# A fitted model's guesses for possibly hypothetical materials

- Na2BiSbSe4 (Cm): ML-HSE06 predicted band gap 1.27 eV
- LaIr2GaAl (P4/nmm): ML-HSE06 predicted band gap 0.00 eV